Estimated by a model fitted to DFT

Q: What does ML-predicted r²SCAN+rVV10 give for CaZn2As2 (10-11) with an AlInN2 (100) [wurtzite (11-20)] overlayer?
A: The work of separation per unit area is 1.39 J/m².

Q: What does ML-predicted r²SCAN+rVV10 give for P63/mmc ZrNi3(10-10) on P63/mmc Ti2AlN(0001)?
A: The work of separation per unit area is 5.16 J/m².